Output of a DFT surrogate for real and hypothetical materials (not first-principles results):

We ran ML-r2SCAN meta-GGA on BiCa2MgN (P4/mmm) and found that its ΔHf is -1.0 eV per atom. When Al4CuGe2Na2Pt (I4/mmm) is calculated with ML-GGA-PBEsol, the ΔHf is -0.4 eV per atom. When Be4H11KNa2 (P-1) is calculated with ML-r2SCAN meta-GGA, the ΔHf is -0.2 eV per atom. When AlF6RbSr (Imma) is calculated with ML-r2SCAN meta-GGA, the ΔHf is -3.8 eV per atom.